# A fitted model's guesses for real and hypothetical materials (not simulated directly)

We ran ML-r²SCAN+rVV10 with HSE06 band edges on the orthorhombic BaI2(001)/hexagonal ZnO(0001)A interface and found that its valence band offset of the film with respect to the substrate is 0.56 eV.
When the cubic SrTiO3(100)/hexagonal Na3P(0001) interface is calculated with ML-r²SCAN+rVV10 with HSE06 band edges, the valence band offset of the film with respect to the substrate is -2.54 eV.
When the antiferroelectric PbZrO3(001)/cubic Si(100) interface is calculated with ML-r²SCAN+rVV10 with HSE06 band edges, the valence band offset of the film with respect to the substrate is -2.52 eV.
When P-3m1 MgCl2(0001) on P-43m Cu3TaS4(110), fit 2 is calculated with ML-r²SCAN+rVV10 with HSE06 band edges, the valence band offset of the film with respect to the substrate is -4.12 eV.